At the ML-r2SCAN meta-GGA level, Zr3Ir4Sb (01-15) in R-3m shows a surface formation energy of 1.21 J/m².